Estimates, from a fitted model

# ML-estimated bulk modulus K [GPa]; ML-estimated volume per atom [Å³]
Na8Nb8Fe3, 47.0, 22
Hf5Te8, 49.1, 27
LaO2Rh2Ge, 153, 15.1
RbSi4Ni6, 115, 13.8
CsBaAlCl6, 16.4, 31
CeGaO3 (cerium gallate), 175, 11.8
Ba3Nd6Al10O27, 152, 12.1
SrPd3S4, 98, 19.0
Ti1.4CoSn0.6P2O10, 103, 11.9
Ag0.94Li0.06InS2, 53, 24
Ni3O, 184, 10.1
Ba2Bi2CaO8Zn2, 72, 16.2
Zn1.3Cd1.7P2, 68, 20
Ir0.86Re0.14, 357, 14.1
V2S3 (divanadium trisulfide), 88, 16.3
CNd2P6Si4, 73, 19.3